Estimated by a model fitted to DFT

ML-estimated r²SCAN+rVV10 run on iron(111) deposited on zinc selenide (111)A (remark: this method failed a lab check: work of separation) finished: work of interfacial separation = 1.71 J/m2
ML-estimated r²SCAN+rVV10 run on calcium sulfate (010) deposited on tetragonal hafnium oxide (001) finished: work of interfacial separation = 0.7 J/m2
ML-estimated r²SCAN+rVV10 run on hexagonal cobalt(0001) deposited on Ba₂Nb₅O₉(001) finished: work of interfacial separation = 1.87 J/m2
ML-estimated r²SCAN+rVV10 run on B-terminated aluminum diboride (0001) with a lead(001) overlayer (remark: this method has passed no lab check, and failed one on pairs that react) finished: work of separation (WoS) = 1.25 J/m2
ML-estimated r²SCAN+rVV10 run on Cu₆Sn₅(100) deposited on thorium disulfide (011) (remark: this method failed a lab check: work of separation) finished: work of interfacial separation = 1.2 J/m2
ML-estimated r²SCAN+rVV10 run on lead sulfide (100) deposited on YCuO₂(112̄0) finished: work of interfacial separation = 1.02 J/m2
ML-estimated r²SCAN+rVV10 run on CoGa(111) deposited on Ta₃AlC₂(0001) finished: work of interfacial separation = 5.02 J/m2
ML-estimated r²SCAN+rVV10 run on dimolybdenum nitride (101) deposited on titanium aluminide (110) finished: work of interfacial separation = 4.1 J/m2
ML-estimated r²SCAN+rVV10 run on R-3m Sr3P2O8(0001) on F-43m CdTe(111)B finished: work of interfacial separation = 0.52 J/m2
ML-estimated r²SCAN+rVV10 run on Ga₂AsP(100) [zincblende (110)] deposited on cubic praseodymium(III) oxide (110) finished: work of interfacial separation = 1.53 J/m2
ML-estimated r²SCAN+rVV10 run on TiGa₃(112) deposited on scandium arsenide (100) finished: work of interfacial separation = 1.41 J/m2
ML-estimated r²SCAN+rVV10 run on SrPd₂(110) deposited on magnesium stannide (110) (remark: this method failed a lab check: work of separation) finished: work of interfacial separation = 2.15 J/m2
ML-estimated r²SCAN+rVV10 run on Cmcm TaB(010) on C2/m In2Si2O7(010) (remark: this method failed a lab check: work of separation) finished: work of interfacial separation = 3.36 J/m2
ML-estimated r²SCAN+rVV10 run on P42/mnm RuO2(110) on P-6m2 ZrTe(10-10) finished: work of interfacial separation = 1.15 J/m2
ML-estimated r²SCAN+rVV10 run on palladium(111) deposited on hexagonal molybdenum ditelluride (0001) (remark: this method failed a lab check: work of separation) finished: work of interfacial separation = 1.59 J/m2
ML-estimated r²SCAN+rVV10 run on hafnium dodecaboride (100) deposited on rhombohedral gallium oxide (011̄2) (remark: this method failed a lab check: work of separation) finished: work of interfacial separation = 3.1 J/m2
ML-estimated r²SCAN+rVV10 run on MgAu(110) deposited on TiAlN₂(110) [rock salt (100)] finished: work of interfacial separation = 1.15 J/m2
ML-estimated r²SCAN+rVV10 run on Cmmm BiTi8O7(010) on P-3m1 Mg3Nb6O11(10-10) (remark: this method failed a lab check: work of separation) finished: work of interfacial separation = 1.77 J/m2
ML-estimated r²SCAN+rVV10 run on P63/mmc Zr(0001) on P4/nmm BiOF(001) (remark: this method failed a lab check: work of separation) finished: work of interfacial separation = 2.73 J/m2
ML-estimated r²SCAN+rVV10 run on C2/c GdNbO4(110) on Fm-3m RbBr(100) finished: work of interfacial separation = 0.71 J/m2
ML-estimated r²SCAN+rVV10 run on Fm-3m NaI(100) on Fm-3m KCl(100) finished: work of interfacial separation = 0.35 J/m2
ML-estimated r²SCAN+rVV10 run on Fm-3m ZrB12(110) on P21/c Ba2TiO4(10-1) (remark: this method failed a lab check: work of separation) finished: work of interfacial separation = 2.03 J/m2
ML-estimated r²SCAN+rVV10 run on lead telluride (111) deposited on RbTbS₂(101̄4) finished: work of interfacial separation = 0.42 J/m2
ML-estimated r²SCAN+rVV10 run on bismuth ruthenate (110) deposited on bismuth germanate (110) (remark: this method failed a lab check: work of separation) finished: work of interfacial separation = 1.41 J/m2
ML-estimated r²SCAN+rVV10 run on Pm-3m YPt3(110) on Cmcm LaRh(010) finished: work of interfacial separation = 3.66 J/m2
ML-estimated r²SCAN+rVV10 run on strontium oxide (100) deposited on barium calcium tungstate (001) finished: work of interfacial separation = 0.94 J/m2
ML-estimated r²SCAN+rVV10 run on strontium titanate (100) deposited on lithium chloride (100) finished: work of interfacial separation = 0.61 J/m2
ML-estimated r²SCAN+rVV10 run on I4/mcm Co2B(110) on Pnma PdGe(101) finished: work of interfacial separation = 4.15 J/m2
ML-estimated r²SCAN+rVV10 run on tin dioxide (101) deposited on InSbS₃(001) finished: work of interfacial separation = 0.68 J/m2
ML-estimated r²SCAN+rVV10 run on trinickel boride (010) deposited on Ni₃Ge(111) finished: work of interfacial separation = 4.52 J/m2
ML-estimated r²SCAN+rVV10 run on Pbcn FeAl3Si2(001) on P63/mmc VP(10-10) finished: work of interfacial separation = 2.72 J/m2
ML-estimated r²SCAN+rVV10 run on palladium diarsenide (111) deposited on antimony(0001) finished: work of interfacial separation = 1.03 J/m2